Provenance: each value below was estimated by a machine-learned model emulating the named method, and none was calculated or measured. Some random noise has been added.

The ML-estimated HSE06 number for the complex binding energy (sum of the two neutral formation energies minus that of the neutral pair) of Zn occupying one Si site next to substitutional Cl on the C site in SiC (F-43m) is 4.29 eV.
With the ML-estimated HSE06 functional, the pair dissociation energy (energy needed to split the neutral pair into isolated neutral defects) for an extra N atom between lattice sites captured by an empty La lattice site in La2O3 works out to about 2.3 eV.
The ML-estimated HSE06 functional places the binding energy (separated minus paired, all defects neutral) for the 1NN complex of one Co atom in place of a host Mo atom with the Pd_i defect in MoS2 (P63/mmc) at 1.3 eV.
The ML-estimated HSE06 prediction for the pairwise binding energy of a single Ba atom replacing Al and a single P atom replacing As in adjacent positions in the zinc-blende AlAs lattice (remark: all defects neutral) is about 0.5 eV.
For interstitial Mo next to Ru occupying one La site in LaAlO3, we find the ML-estimated HSE06 pair stabilization energy (energy saved by combining two neutral defects into a neutral complex) to be about 5.90 eV.
For reference, the ML-estimated HSE06 neutral-pair binding energy (positive when the pair is more stable than its separate neutral parts) for a single B adatom and the C-on-Se substitution side by side in monolayer MoSe2 is about 2.8 eV.
ML-estimated HSE06 puts the pair binding strength (energy by which the neutral pair lies below its separate neutral constituents) for a complex of a single Zr interstitial and Re on the Al sublattice at nearest-neighbour separation in zinc-blende AlAs at 2.1 eV.
Note that the ML-estimated HSE06 binding energy for the F-on-S substitution and substitutional Ga on the W site side by side in monolayer WS2 (remark: all defects neutral) is 2.4 eV.
For reference, the ML-estimated HSE06 pair stabilization energy (energy saved by combining two neutral defects into a neutral complex) for a complex of the Se-on-O substitution and Se occupying one O site at nearest-neighbour separation in quartz-type GeO2 is about -0.8 eV.
The pairing energy (isolated neutral defects minus neutral pair, positive if bound) for interstitial Ni with the Si_O substitutional defect as its nearest neighbour in Ga2O3, according to ML-estimated HSE06, is 3.5 eV.
